Surrogate-model predictions

The N_C-Zn_C pair in 3C-SiC was studied in ML-predicted HSE06 (remark: shallow levels aren't counted), where its energy of the 0/-1 transition above the valence band top equals 1.19 eV.